Estimated by a model fitted to DFT

{"compound": "cubic BN", "system": "C_N-Co_i complex", "method": "estimated HSE06", "remark": "shallow levels aren't counted", "thermodynamic 0/-1 level above the valence band [eV]": 5.7}
{"compound": "baddeleyite (ZrO2)", "system": "nearest-neighbour configuration of the Ca-on-Zr substitution and a single N interstitial", "method": "estimated HSE06", "remark": "shallow levels aren't counted", "thermodynamic +3/+1 level above the valence band [eV]": 0.74}